Machine-learning estimates, not calculations

Crystal & Functional & Remark & Work of separation [J/m^2] \\
\hline
Al(111)/Si$_2$CN$_4$(100) interface & estimated r²SCAN+rVV10 & this method failed a lab check: work of separation & 1.33 \\
PtCoO$_2$(01$\bar{1}$2)/FeNi$_3$(110) interface & estimated r²SCAN+rVV10 & - & 3.01 \\
MnIr(112)/Ir$_3$Si(110) interface & estimated r²SCAN+rVV10 & - & 4.96 \\
Sr$_3$SiO$_5$(100)/LiOH(001) interface & estimated r²SCAN+rVV10 & - & 0.72 \\